formula & method & remark & Young's modulus [GPa] \\
\hline
amorphous Co55Y30Fe11Cr4 & ML-r2SCAN meta-GGA & a learned potential made the glass; the modulus is about 15% above a fully relaxed glass's & 76 \\
melt-quenched amorphous Co-Si-Ta (25 at.% Si and 17 at.% Ta, balance Co) & ML-r2SCAN meta-GGA & a learned potential made the glass; the modulus is about 15% above a fully relaxed glass's & 192 \\
amorphous Te35Bi33Ga32 oxide & ML-r2SCAN+rVV10 & a learned potential made the glass & 50.4 \\
amorphous P69Ru12Ta12W7 & ML-r2SCAN meta-GGA & a learned potential made the glass; the modulus is about 15% above a fully relaxed glass's & 123 \\